Surrogate-model predictions for materials that may not exist (not first-principles results):

When ZrAl2Cr2Ir24Pd4 (space group #8) is calculated with ML-r²SCAN, the rigidity modulus is 158 GPa.

When ML platinum disulfide supported on magnesium(10-10) is calculated with ML-r²SCAN+rVV10 with HSE06 band edges (remark: this method failed a lab check), the n-SBH is 1.13 eV.